Surrogate-model predictions

| Compound | Space group | Case | Functional | Remark | Result |
|---|---|---|---|---|---|
| monoclinic HfO2 | - | Sr occupying one Hf site and Mo substituting for Hf side by side | ML-predicted HSE06 | - | binding energy (attraction positive) for Mo_Hf(+1) + Sr_Hf(-2) → Mo_Hf–Sr_Hf(-1) 0.69 eV |
| diamond cubic Si | - | nearest-neighbour configuration of one Bi atom in place of a host Si atom and interstitial Li | ML-estimated HSE06 | - | reaction energy gain for Bi_Si(0) + Li_i(+1) → Bi_Si–Li_i(+1) -0.03 eV |
| zinc-blende GaAs | - | nearest-neighbor pair of Zr substituting for Ga and substitutional Ga on the As sublattice | surrogate HSE06 | - | binding energy for E_F pinned at mid-gap 0.88 eV |
| zinc-blende CdTe | F-43m | P on Te's site next to interstitial vanadium (V, which isn't a vacancy) | estimated HSE06 | - | binding energy (positive if they attract) (P_Te(-1) + vanadium_i(+1) → P_Te–vanadium_i(0)) 0.7 eV |
| ceria (CeO2) | - | Zn on Ce's site next to a vacancy of O | surrogate HSE06 | shallow levels aren't counted | -1/-2 charge-state transition energy above the VBM 3.19 eV |
| Al2O3 | - | interstitial Fe atoms [+1], corundum | estimated r2SCAN | - | rate-limiting migration barrier 2.57 eV |
| cubic diamond (C) | - | Ga_C-Mg_C pair | surrogate HSE06 | shallow levels aren't counted | transition level above valence band (0/-1) 1.68 eV |
| monoclinic ZrO2 | - | Hf on Zr's site next to interstitial Cl | ML-HSE06 | - | stabilization energy of the pair in Hf_Zr(0) + Cl_i(+1) → Hf_Zr–Cl_i(+1) 0.04 eV |
| tetragonal SrTiO3 | I4/mcm | complex of substitutional calcium on the strontium sublattice and iodine on the oxygen site | estimated HSE06 | shallow levels aren't counted | transition level above valence band (+3/+1) 0.72 eV |
| wurtzite AlN | P63mc | Sc occupying one Al site directly beside one Mn atom in an interstitial position | ML-estimated HSE06 | - | stabilization energy of the pair in Sc_Al(0) + Mn_i(+3) → Sc_Al–Mn_i(+3) 0.23 eV |
| zinc-blende ZnTe | - | interstitial Te atom and Be occupying one Zn site on neighbouring sites | estimated HSE06 | - | fixed-charge binding energy for Be_Zn(0) + Te_i(+2) → Be_Zn–Te_i(+2) 0.36 eV |
| β-Ga2O3 | - | Li on Ga's site next to interstitial O | ML-estimated HSE06 | - | association energy for Li_Ga(0) + O_i(+1) → Li_Ga–O_i(+1) 1.89 eV |
| wurtzite GaN | P63mc | S on N's site next to interstitial Ni | ML-predicted HSE06 | - | equilibrium binding energy at mid-gap -0.23 eV |
| SiC | - | Sc on the C site paired with a C vacancy with charge +3, 4H | surrogate r2SCAN | - | migration barrier 5.02 eV |
| rhombohedral LaAlO3 | - | single Ni interstitial as a nearest neighbour of the Fe_i defect | surrogate HSE06 | shallow levels aren't counted | +6/+5 level relative to the VBM 0.5 eV |
| fluorite CaF2 | - | first-neighbour pair formed by an interstitial Na atom and Cu substituting for Ca | ML-predicted HSE06 | shallow levels aren't counted | ε(+2/+1) referenced to the valence band edge 1.08 eV |
| In0.5Ga0.5As, with In and Ga in alternate (001) planes (the real alloy is mostly random) | - | vacant As site with the As vacancy as its nearest neighbour | ML-estimated HSE06 | - | binding energy associated with v_As(+1) + v_As(+1) + 2 e⁻ → v_As–v_As(0) 0.23 eV |
| GaSb | F-43m | 0 state of Mn_int, zinc-blende | surrogate r2SCAN | - | activation energy for migration 0.36 eV |
| zinc-blende BN | - | O at a site normally held by N directly beside W on the B sublattice | ML-estimated HSE06 | - | charge-conserving binding energy for O_N(+1) + W_B(+1) → O_N–W_B(+2) -0.2 eV |
| HfZrO4 | Pc | complex of Ga at a Hf site and substitutional Se on the O sublattice, an ordered alloy | ML-estimated HSE06 | shallow levels aren't counted | +7/+5 charge-state transition energy above the VBM 0.66 eV |
| bixbyite In2O3 | - | N_i interstitial beside Ti substituting for In | estimated HSE06 | shallow levels aren't counted | transition level above valence band (+3/+2) 0.87 eV |
| α-quartz SiO2 | - | Be_Si substitutional defect and interstitial O on neighbouring sites | surrogate HSE06 | shallow levels aren't counted | position of the +2/+1 level above the VBM 0.22 eV |
| hexagonal La2O3 | P-3m1 | Sn substituting for La next to a Cl atom at an interstitial site | estimated HSE06 | shallow levels aren't counted | +4/+2 ionization level above the VBM 0.31 eV |
| β-Si3N4 | - | Fe atom at an interstitial site beside Si replacing a N atom | estimated HSE06 | - | energy lowering upon pairing, Si_N(+1) + Fe_i(+2) → Si_N–Fe_i(+3) 0.24 eV |
| YOF | - | Pd_int in charge state +2, rhombohedral | ML-predicted r2SCAN | - | kinetic barrier to long-range diffusion 1.92 eV |
| zinc-blende InP | F-43m | 1NN complex of the Ni interstitial with substitutional Ga on the P site | ML-HSE06 | - | defect-pair binding energy for Ga_P(-2) + Ni_i(0) → Ga_P–Ni_i(-2) 0.39 eV |
| Si2N2O | Cmc21 | Sb substituting for Si immediately neighbouring a single Al atom replacing Si | ML-estimated HSE06 | shallow levels aren't counted | position of the 0/-2 level above the VBM 4.61 eV |
| rutile TiO2 | - | complex of phosphorus at a titanium site and a chlorine atom at an interstitial site | ML-predicted HSE06 | - | complex binding energy, P_Ti(+1) + Cl_i(-1) → P_Ti–Cl_i(0) 0.47 eV |
| zinc-blende BAs | - | interstitial Zr atom with charge +4 | estimated r2SCAN | - | migration enthalpy 2.87 eV |
| cubic Y2O3 | Ia-3 | complex of a Li interstitial and an O atom at an interstitial site | ML-HSE06 | - | binding energy of the neutral pair 3.34 eV |
| ZnSe | F-43m | Ta migration by the interstitial mechanism, zinc-blende, charge +1 | estimated r2SCAN | - | migration enthalpy 1 eV |
| 2H-WSe2 | P63/mmc | 1NN complex of the Nb_W substitutional defect with Ta on the W sublattice | estimated HSE06 | - | binding energy (positive if they attract) (between neutral defects) -0.2 eV |